Estimates, from a fitted model

# ML-estimated band gap [eV]
Y3CuTeSe7 1.20
tetragonal Zr0.3Pt0.7O2 (#136) 2.18
InAs0.74Sb0.26 0.20
LaBaPO 1.48
K0.96Tl0.04F 8.87
Ba0.94Mn0.06Lu2O4 4.20
BaCa2WO6 3.67
Lu2FeSO6 2.38
I0.95Al0.05 1.30
InSbTeSe2 0.84
BeS0.92O0.08 4.42
Rb0.94K0.06ScTe2 1.64
SrCdSi0.2Ge0.8S4 3.25
N3VZr 1.49
Li3InB1.25Fe0.75O6 2.65
KNiI3 1.54
La2Tc2O7 1.22
orthorhombic CsPbBr1.17Cl1.83 (#62) 2.71
CsNa2Sb0.25As0.75 0.75
EuGdO3 3.67
monoclinic Sr5CdS6 (#12) 3.50
Al0.88Ga0.12As0.559Sb0.441 1.56
Ag0.85Rb0.15Br 2.49
Na0.26K0.74Ag2PS4 2.91